Values estimated by a neural network for known or invented materials (not simulated directly)

V2MoCr in F-43m, No. 216
functional: ML-DFT-r2SCAN
optical absorption per unit volume of a small spherical particle in water between 700 and 1350 nm: 4.24 μm²/μm³

Ni2PdS6 in Pnnm, No. 58
functional: ML-DFT-r2SCAN
energy gain of the FM state over the most stable alternative spin configuration: -52 meV per magnetic atom